* C12H12HgI2N2 (P-1): ML-HSE06 predicted VBM–CBM gap 3.12 eV
* Ca₇Cr₂GaKO₂₀Pd₃ (P3̄m1): ML-HSE06 predicted VBM–CBM gap 1.30 eV
* B₃Ga₅O₁₂ (P1): ML-HSE06 predicted VBM–CBM gap 5.41 eV
* Er₁₅Ge₄Si₁₂Y₅ (P4₂/nnm): ML-HSE06 (remark: 4f levels left out) predicted VBM–CBM gap 0.00 eV
* Ag₂AsCr₂S₆ (C2/m): ML-GW (G₀W₀@HSE06) predicted VBM–CBM gap 1.32 eV
* Mg2CdO3 (Immm): ML-HSE06 predicted VBM–CBM gap 3.34 eV
* B₃Cd₅ClO₉ (Cm): ML-HSE06 predicted VBM–CBM gap 3.43 eV
* As₄Ba₃Ti (Pnma): ML-HSE06 predicted VBM–CBM gap 1.17 eV
* C₁₁H₁₆Cl₂O₃ (P1̄): ML-HSE06 predicted VBM–CBM gap 5.10 eV
* AgNaSn₂Te₃ (R3m): ML-HSEsol predicted VBM–CBM gap 0.81 eV
* AlIn₂S₆Y (C2/c): ML-HSE06 predicted VBM–CBM gap 2.75 eV
* Cs₄Ge₂Se₆Yb (C2): ML-HSE06 predicted VBM–CBM gap 2.03 eV
* Ba2Ge3Te8 (P-3): ML-HSE06 predicted VBM–CBM gap 0.95 eV
* Br₂CsF (P4/mmm): ML-G0W0 with spin-orbit coupling predicted VBM–CBM gap 4.34 eV
* F₂La₈O₁₂ (C2/m): ML-HSE06 predicted VBM–CBM gap 4.75 eV
* F₂K₄O₂ (Cmmm): ML-HSE06 predicted VBM–CBM gap 3.74 eV
* Br₅CuF₄PaSc₃ (Cm): ML-HSE06 predicted VBM–CBM gap 0.93 eV
* K₄O₁₂SrU₃ (Im3̄m): ML-DD-RSH-CAM predicted VBM–CBM gap 5.45 eV
* AgCu₄Se₈Sn (F4̄3m): ML-HSE06 predicted VBM–CBM gap 0.00 eV
* As₁₁Cu₃P₃Sr₁₂Zn₄ (P2/m): ML-HSE06 predicted VBM–CBM gap 0.00 eV
* O₆Pt₂RbSc (C2/c): ML-HSE06 predicted VBM–CBM gap 3.44 eV
* CuInLiS₄Tl (I4̄): ML-HSE06 predicted VBM–CBM gap 1.32 eV
* C₉H₁₂CuN₂O₇ (P1̄): ML-HSE06 predicted VBM–CBM gap 3.86 eV
* Au₁₀Ba₆Fe₅Ga₁₅ (Amm2): ML-HSE06 predicted VBM–CBM gap 0.00 eV
* C₂₀H₁₅BrO₃S (P2₁): ML-HSE06 predicted VBM–CBM gap 3.77 eV
* Be₂S₅TeZn₄ (P2₁3): ML-G0W0 with spin-orbit coupling predicted VBM–CBM gap 3.96 eV
* Ag₂CdGeO₄ (I4̄2m): ML-HSE06 predicted VBM–CBM gap 1.01 eV
* Hf₃Mg₅ (P4/mmm): ML-HSE06 predicted VBM–CBM gap 0.00 eV
* SeTe₂V (Cmcm): ML-HSE06 predicted VBM–CBM gap 0.00 eV
* HfMgO₆Sm₂ (P2₁/c): ML-HSE06 (remark: 4f levels left out) predicted VBM–CBM gap 6.41 eV
* AgLi₂NbO₄ (Pmn2₁): ML-HSEsol predicted VBM–CBM gap 4.24 eV
* AuLa₄O₇ (C2/m): ML-HSE06 predicted VBM–CBM gap 1.22 eV